# Values estimated by a neural network for materials that may not exist (not first-principles results)

[ML-r2SCAN meta-GGA] LaSr/SiO2 interface (remark: a learned potential made the glass): unrelaxed W_sep = 3.03 J/m2
[ML-r²SCAN+rVV10] amorphous B66H34 at 2.136 g/cm³ (remark: a learned potential made the glass): ΔEf = 0.15 eV per atom